# Properties predicted by machine learning for real and hypothetical materials

K(110) on top of HfSiO4(100) was studied in ML-r²SCAN+rVV10 with HSE06 band edges, where its n-SBH equals 1.52 eV.

Within ML-r²SCAN+rVV10 with HSE06 band edges, AgMg(110) on top of β-silicon nitride-type Si3N4(10−10) is found to have an n-SBH of 3.33 eV.

Within ML-r²SCAN+rVV10 with HSE06 band edges, RuAl(110) on top of ZnAl2O4(001) is found to have an n-SBH of 2.51 eV.

Ru(0001) on Ca-ended CaZrO3(010) (orthorhombic perovskite structure) was studied in ML-r²SCAN+rVV10 with HSE06 band edges, where its n-SBH equals 2.07 eV.

Pd(111) on ZrO2-ended BaZrO3(001) (cubic perovskite structure) was studied in ML-r²SCAN+rVV10 with HSE06 band edges, where its n-SBH equals 2.37 eV.

Within ML-r²SCAN+rVV10 with HSE06 band edges, Ir(001) on YTaO4(010) (M′-fergusonite structure) is found to have an n-SBH of 1.66 eV.

TiAl(101) on SiC(10−10) (4H structure) was studied in ML-r²SCAN+rVV10 with HSE06 band edges, where its n-SBH equals 1.42 eV.

Os(0001) on top of Y2Si2O7(111) was studied in ML-r²SCAN+rVV10 with HSE06 band edges, where its n-SBH equals 2.67 eV.

Co(0001) on Hf-ended SrHfO3(010) (orthorhombic perovskite structure) was studied in ML-r²SCAN+rVV10 with HSE06 band edges, where its n-SBH equals 2.58 eV.

Na(110) on top of layered boron nitride-type BN(0001) was studied in ML-r²SCAN+rVV10 with HSE06 band edges, where its n-SBH equals 1.53 eV.

Within ML-r²SCAN+rVV10 with HSE06 band edges, Pd(001) on ZrO2-ended BaZrO3(001) (cubic perovskite structure) is found to have an n-SBH of 2.29 eV.

Within ML-r²SCAN+rVV10 with HSE06 band edges, CuAu(101) on top of BAs(110) is found to have an n-SBH of 1.52 eV.

Pb(111) on LaPO4(010) (monazite structure) was studied in ML-r²SCAN+rVV10 with HSE06 band edges, where its n-SBH equals 3.36 eV.

Within ML-r²SCAN+rVV10 with HSE06 band edges, CuAu(101) on top of MgTiO3(10−14) is found to have an n-SBH of 1.43 eV.

Within ML-r²SCAN+rVV10 with HSE06 band edges, Ag(001) on top of Bi2O3(−101) is found to have an n-SBH of 1.43 eV.

Within ML-r²SCAN+rVV10 with HSE06 band edges, V(110) on top of LiCl(001) is found to have an n-SBH of 2.76 eV.

Within ML-r²SCAN+rVV10 with HSE06 band edges, Sb(0001) on top of BeAl2O4(100) is found to have an n-SBH of 5.38 eV.

CuPd(110) on CaO(001) (rock salt structure) was studied in ML-r²SCAN+rVV10 with HSE06 band edges, where its n-SBH equals 3.01 eV.

Within ML-r²SCAN+rVV10 with HSE06 band edges, Al(111) on top of corundum-type In2O3(0001) is found to have an n-SBH of -0.74 eV.

CuZn(110) on top of YVO4(100) was studied in ML-r²SCAN+rVV10 with HSE06 band edges, where its n-SBH equals 0.36 eV.

Ce(001) on top of TeO2(100) was studied in ML-r²SCAN+rVV10 with HSE06 band edges, where its n-SBH equals 1.49 eV.

Ir(111) on Ta2O5(111) (B-type pentoxide structure) was studied in ML-r²SCAN+rVV10 with HSE06 band edges, where its n-SBH equals 1.57 eV.

La(111) on top of β-gallia-type Al2O3(100) was studied in ML-r²SCAN+rVV10 with HSE06 band edges, where its n-SBH equals 1.47 eV.

Mg(0001) on top of YF3(111) was studied in ML-r²SCAN+rVV10 with HSE06 band edges, where its n-SBH equals 2.83 eV.